Output of a DFT surrogate

monoclinic La2Si2O7(011)/tetragonal CuInS2(101) interface / ML-r²SCAN+rVV10 with HSE06 band edges / CBO (film − the substrate): 3.93 eV
orthorhombic Ca3SiO(110) with a trigonal ZrS2(0001) overlayer / ML-r²SCAN+rVV10 / minimum distance across the interface d_min: 2.59 Å
TeMoAsSe (P-1) / ML-DFT-r2SCAN / average volume per atom: 23.7 Å^3/atom
CaInAsO (Cmc2_1) / ML-DFT-r2SCAN / max. e31,f (clamped film): 0.85 C/m²
HfV6P4 (P-6m2) / ML-DFT-r2SCAN / real permittivity ε′ at 633 nm: 1.4
Ba3InPt3 (Imm2) / ML-DFT-r2SCAN / total solar absorptance of an opaque surface: 51.6 %
Gd2Mg2O5 (Pnnm) / ML-r²SCAN+U / energy by which FM order is favored over the best competing order: -3 meV per magnetic atom
Zr6MoAu (I4/mmm) / ML-DFT-r2SCAN / ε2 at 3 eV excluding the intraband (Drude) term: 16.0
Mg3TiPt4 (Pmma) / ML-DFT-r2SCAN / predicted Eg (with SOC): 0.00 eV
Ce35GaSi14Ge7B (R-3m) / ML-DFT-r2SCAN / ρλ: 57.2 ×10⁻¹⁶ Ω m²
Te14Pd2PtAu2 (P4/mmm) / ML-r²SCAN+rVV10 / reflectance at 550 nm: 76.3 %
Zr3CO4 (R-3m) / ML-DFT-r2SCAN / atomization energy per atom: 7.43 eV atom⁻¹
Ti4CuAu3 (Pmm2) / ML-DFT-r2SCAN / elastic constant C13: 102 GPa
MgPd4Ru2Mn (P4/mmm) / ML-DFT-r2SCAN / ρλ: 13.9 ×10⁻¹⁶ Ω m²
CuSbS2 (Pnnm) / ML-DFT-r2SCAN / density of states effective mass for electrons: 1.09 m_0
NaCd2TeAs2Pd7 (I4/mmm) / ML-DFT-r2SCAN / lowest plasmon energy ħω_pl: 12.6 eV
Zn2CoWO6 (R3) / ML-r²SCAN+U / ΔE to next VB (same spin): 0.016 eV
Pr16In4Br3ClO32 (C2/c) / ML-DFT-r2SCAN / electron mass parallel to the c-axis: 1.29 m_0
Y2PdMgO (P4/mmm) / ML-DFT-r2SCAN / reflectance at 450 nm: 37.6 %
Mn3ZnCr8O16 (Cm) / ML-r²SCAN+U / bandgap pressure coefficient αP: 1 meV/GPa
film of bcc Ta(110) on tetragonal Cu2ZnSiTe4(001) / ML-r²SCAN+rVV10 with HSE06 band edges (remark: this method failed a lab check) / p-SBH: 0.22 eV
Rb4Au6S5 (P31m) / ML-r²SCAN+rVV10 / average volume per atom: 29.3 Å^3/atom
Bi2TeS2 (R3m) / ML-r²SCAN+rVV10 and r²SCAN / electron polaron binding energy: 16 meV
Sc2Pt2InGe3 (Cm) / ML-DFT-r2SCAN / longitudinal wave velocity: 4.42 km/s
YScTe3 (Pnma) / ML-DFT-HSE06 / magnetic moment: 0.000 Bohr magnetons per atom
HfZr2Si2Sn (Amm2) / ML-DFT-r2SCAN / transverse contraction ratio: 0.257
Ca2Ru3PdP4 (P-4m2) / ML-DFT-r2SCAN / transverse contraction ratio: 0.302
HoW6Se8 (R-3) / ML-DFT-r2SCAN / lowest Drude plasma frequency: 0.98 eV
Pb2GeF6 (P-1) / ML-r²SCAN shifted to the HSE06 gap / optical birefringence (λ → ∞): 0.042
Ba4Ga2Te2Se5 (P4/mbm) / ML-r²SCAN+rVV10 / high-frequency edge of the phonon DOS: 273 1/cm
Ir2PtBr8 (C2/m) / ML-r²SCAN+U+rVV10 shifted to the HSE06 gap / birefringence (λ = 589 nm): 0.66
NbZnCr (P3) / ML-DFT-r2SCAN / optical absorption per unit volume of a small spherical particle in water between 700 and 1350 nm: 3.46 μm²/μm³